ML estimates

When V5Pt3B (11-20) [P63/mcm] is calculated with ML-r²SCAN, the work function φ is 4.5 eV.